Machine-learning estimates for materials that may not exist (not first-principles results).

Compound; Symmetry; System; Theory; Remark; Result
intermetallic La9Y10Ga5; Cm; -; ML-r²SCAN; -; plasma frequency 1.33 eV
DyBrF2; R-3m; (0001) facet; ML-r2SCAN+rVV10; 4f levels left out; ionization potential 8.05 eV
Cu2MgSiSe3S; Cm; arsenic on the selenium site, at the defect's most favorable μ limit; ML-r2SCAN with HSE06 band edges; further charges may be stable; formation energy with Fermi level in mid gap 0.86 eV
film of rhombohedral iridium trifluoride (10-14) on orthorhombic AgCu2PS4(110); -; -; ML-r2SCAN+rVV10; this method failed a lab check; work of separation 1.51 J/m²
Mg2Y2Si2O; I4/mmm; -; ML-r²SCAN; -; shear modulus 63 GPa
C22H18N4O2; P-1; -; ML-HSE06 with spin-orbit coupling where it matters, averaged at 300 K, over all directions; -; mean hole mass in HSE06 6.2 mₑ
MgBe3Te4; P21; (101) surface; ML-r2SCAN+rVV10; -; surface energy 0.48 J/m2
CaAs2Ge2; I4/mmm; arsenic interstitial migration, path: the easiest; ML-r2SCAN on a learned potential's paths; -; migration barrier 0.25 eV
glassy Si–Ti–O–N (33 at.% Si, 2.1 at.% Ti, 54.5 at.% O and 10.4 at.% N); -; -; an ML model of a learned potential; -; density 2.39 g/cm³
copper zinc tantalum oxide (CuZnTa2O7); P3m1; tantalum vacancy migration, ion charge: 3, path: the easiest; ML-r2SCAN on a learned potential's paths; -; migration barrier 2.52 eV
Li2ZnGeSe4; I-4; -; ML-r²SCAN; -; static dielectric constant 8.2
glassy Si–Mg–O–N (26.8 at.% Si, 12 at.% Mg, 52.7 at.% O and 8.6 at.% N); -; -; ML-r2SCAN+rVV10; a learned potential made the glass; formation energy -2.68 eV/atom